Formula; Space group; Method; n(589 nm)
Cs2TaI2Br4; I4/mmm; ML-r2SCAN+rVV10 shifted to the HSE06 gap; 2.00
trigonal Ge₂As₂Se₅; P3̄m1; ML-r2SCAN+rVV10 shifted to the HSE06 gap; 5.54